Crystal	Theory	Remark	Unrelaxed W<sub>ad</sub> [J/m2]
crystalline Sr<sub>3</sub>Ru deposited on a-Al<sub>2</sub>O<sub>3</sub>, interfacial oxygen 2 nm⁻²	ML-r²SCAN	a learned potential made the glass	2.68